Machine-learning estimates, not calculations

{"formula": "AlTi4N3(0001)/Ba2NF(0001)", "xc": "surrogate r2SCAN+rVV10", "remark": "this method failed a lab check: work of separation", "interfacial work of separation [J m-2]": 1.46}
{"formula": "Pnnm Ti2Se(010) on Pnma SrY2O4(100)", "xc": "surrogate r2SCAN+rVV10", "remark": "this method failed a lab check: work of separation", "interfacial work of separation [J m-2]": 1.67}
{"formula": "Ta-terminated Ta2B(001) (CuAl2 structure)–Rh(111) interface", "xc": "surrogate r2SCAN+rVV10", "remark": "this method has passed no lab check, and failed one on pairs that react", "interfacial work of separation [J m-2]": 6.09}
{"formula": "rhombohedral MoS2(0001)/NaBiO3(0001)", "xc": "surrogate r2SCAN+rVV10", "interfacial work of separation [J m-2]": 0.32}
{"formula": "Cmcm Hf3AlN(001) on Im-3m Na(100)", "xc": "surrogate r2SCAN+rVV10", "interfacial work of separation [J m-2]": 1.08}
{"formula": "ScGe(010)/ZnSe(110)", "xc": "surrogate r2SCAN+rVV10", "remark": "this method failed a lab check: work of separation", "interfacial work of separation [J m-2]": 1.09}
{"formula": "P4/mcc NbTe4(100) on Fm-3m NaBr(100)", "xc": "surrogate r2SCAN+rVV10", "remark": "this method failed a lab check: work of separation", "interfacial work of separation [J m-2]": 0.19}
{"formula": "Pbcn W2C(010) on P6/mmm CoSn(20-21)", "xc": "surrogate r2SCAN+rVV10", "interfacial work of separation [J m-2]": 3.6}
{"formula": "InS(100)/LaCuO2(01-12)", "xc": "surrogate r2SCAN+rVV10", "interfacial work of separation [J m-2]": 0.5}
{"formula": "CoB(001)/K(110)", "xc": "surrogate r2SCAN+rVV10", "interfacial work of separation [J m-2]": 1.37}
{"formula": "V3B2(201)/rhombohedral BaTiO3(11-20)", "xc": "surrogate r2SCAN+rVV10", "remark": "this method failed a lab check: work of separation", "interfacial work of separation [J m-2]": 2.18}
{"formula": "YIr2(111)/BaMg2As2(0001)", "xc": "surrogate r2SCAN+rVV10", "remark": "this method failed a lab check: work of separation", "interfacial work of separation [J m-2]": 2.14}
{"formula": "I4/mmm Pt2Si(100) on R-3m RbLuSe2(10-14)", "xc": "surrogate r2SCAN+rVV10", "remark": "this method failed a lab check: work of separation", "interfacial work of separation [J m-2]": 1.01}
{"formula": "ScSi(001)/Cu(100)", "xc": "surrogate r2SCAN+rVV10", "interfacial work of separation [J m-2]": 2.75}
{"formula": "MgAu(111)/Sc5Si3(0001)", "xc": "surrogate r2SCAN+rVV10", "interfacial work of separation [J m-2]": 2.8}
{"formula": "hexagonal Co(10-10)/TiAlN2(001) [rock salt (100)]", "xc": "surrogate r2SCAN+rVV10", "interfacial work of separation [J m-2]": 3.14}
{"formula": "SrNbO3(100)/HgCdTe2(100) [zincblende (110)]", "xc": "surrogate r2SCAN+rVV10", "remark": "this method failed a lab check: work of separation", "interfacial work of separation [J m-2]": 1.45}
{"formula": "Mo(100)/BaAgSb(0001)", "xc": "surrogate r2SCAN+rVV10", "remark": "this method failed a lab check: work of separation", "interfacial work of separation [J m-2]": 1.17}
{"formula": "Fd-3m YIr2(100) on P63mc ZnO(10-10)", "xc": "surrogate r2SCAN+rVV10", "remark": "this method failed a lab check: work of separation", "interfacial work of separation [J m-2]": 2.77}
{"formula": "Be(0001)/PaIr3(111)", "xc": "surrogate r2SCAN+rVV10", "interfacial work of separation [J m-2]": 3.99}
{"formula": "HfRu(100)/AgYTe2(001)", "xc": "surrogate r2SCAN+rVV10", "remark": "this method failed a lab check: work of separation", "interfacial work of separation [J m-2]": 2.25}
{"formula": "Li(110)/ErMg(100)", "xc": "surrogate r2SCAN+rVV10", "interfacial work of separation [J m-2]": 1.43}
{"formula": "Ru2Si(100)/Ir4Si5(100)", "xc": "surrogate r2SCAN+rVV10", "interfacial work of separation [J m-2]": 4.16}
{"formula": "Fm-3m ThN(100) on Pnma SrTa2O6(100)", "xc": "surrogate r2SCAN+rVV10", "remark": "this method failed a lab check: work of separation", "interfacial work of separation [J m-2]": 1.5}
{"formula": "P-6m2 WN(10-10) on C2/m CoGe(001)", "xc": "surrogate r2SCAN+rVV10", "interfacial work of separation [J m-2]": 2.32}
{"formula": "RbHoSe2(0001)/SnSe(100) [Pnma]", "xc": "surrogate r2SCAN+rVV10", "interfacial work of separation [J m-2]": 0.24}
{"formula": "I4/m Nb4N5(100) on Pmmn Cu3Al(001)", "xc": "surrogate r2SCAN+rVV10", "interfacial work of separation [J m-2]": 2.06}
{"formula": "Rb2PbCl6(110)/RbBr(100)", "xc": "surrogate r2SCAN+rVV10", "interfacial work of separation [J m-2]": 0.15}
{"formula": "Ru(10-10)/Tm(0001)", "xc": "surrogate r2SCAN+rVV10", "interfacial work of separation [J m-2]": 4.71}
{"formula": "NdPt2(111)/Cu3Au(111)", "xc": "surrogate r2SCAN+rVV10", "interfacial work of separation [J m-2]": 3.01}
{"formula": "YB12(111)/La2GeI2(0001)", "xc": "surrogate r2SCAN+rVV10", "remark": "this method failed a lab check: work of separation", "interfacial work of separation [J m-2]": 0.3}
{"formula": "Rh(100)/Ru4Si3(001)", "xc": "surrogate r2SCAN+rVV10", "interfacial work of separation [J m-2]": 4.98}